# Output of a DFT surrogate (not simulated directly)

formula, theory, remark, n-type SBH [eV]
Pm-3m TiRu(110) on F-43m SiC(110), ML-r²SCAN+rVV10 with HSE06 band edges, this method failed a lab check, 0.52
P-6m2 WC(10-11) on P-3m1 Pd3P2S8(0001), ML-r²SCAN+rVV10 with HSE06 band edges, this method failed a lab check, 1.06
I41md NbAs(001) on P63mc CdSe(10-10), ML-r²SCAN+rVV10 with HSE06 band edges, this method failed a lab check, -0.05
Co2FeAl(100) on Sb2S3(100), ML-r²SCAN+rVV10 with HSE06 band edges, this method failed a lab check, 0.86
CoPt(001) on Li2S(111), ML-r²SCAN+rVV10 with HSE06 band edges, this method failed a lab check, 1.75
ThRh3(100) on As2S3(010), ML-r²SCAN+rVV10 with HSE06 band edges, this method failed a lab check, 1.50
HfMo2(111) on RuP2(010), ML-r²SCAN+rVV10 with HSE06 band edges, this method failed a lab check, -0.01
hexagonal C(0001) on CdCl2(0001), ML-r²SCAN+rVV10 with HSE06 band edges, this method failed a lab check, 0.54